Output of a DFT surrogate for possibly hypothetical materials (not calculations)

Formula	Symmetry	System	Theory	Result
CuGaO(AsO4)	P21/c, monoclinic	absolute temperature 300 K	ML-r2SCAN	phonon thermal conductivity of the isotopically pure crystal 6.0 W/(m K)
Ga7As3O18	P-1	at 300 K	ML-r2SCAN	phonon thermal conductivity of the isotopically pure crystal 7.8 W/(m K)
CaSiN2	I-42d, tetragonal	-	ML-r2SCAN	average lattice thermal conductivity κ_L at 300 K without isotope scattering (Boltzmann transport equation, r2SCAN) 8.8 W/(m K)
Li2V(PO4)F2	R-3m, rhombohedral	absolute temperature 300 K	ML-r²SCAN+U	phonon thermal conductivity of the isotopically pure crystal 3.9 W/(m K)
Cu3Ag3As11P11	P-1, triclinic	absolute temperature 300 K	ML-r2SCAN	phonon thermal conductivity of the isotopically pure crystal 0.80 W/(m K)
Gd2HfMg2BeO8	P-4m2, tetragonal	temperature: 300	ML-r2SCAN	average lattice thermal conductivity κ_L at 300 K without isotope scattering (Boltzmann transport equation, r2SCAN) 5.8 W/(m K)
NaBaP3O9	P-1, triclinic	absolute temperature 300 K	ML-r²SCAN+rVV10	phonon thermal conductivity of the isotopically pure crystal 1.39 W/(m K)
Li3Zn2CuF10	Cc, monoclinic	-	ML-r2SCAN	average lattice thermal conductivity κ_L at 300 K without isotope scattering (Boltzmann transport equation, r2SCAN) 2.28 W/(m K)